Estimates, from a fitted model

Each compound, then its ML-estimated forbidden gap [electron-volts]
Cs₀.₉₇Rb₀.₀₃TeCl₃, 2.33
K0.2Na0.8O3, 2.43
HgY₂S₄, 1.96
Tb0.04Bi0.96VO4, 2.59
Er₀.₂As₀.₈Cl₃, 4.20
CeOSbS₂, 0.97
In2FeS3.8Se0.2, 1.39
InAg₁.₇₅Sb₅.₇₅Se₁₀.₈O₀.₂, 0.93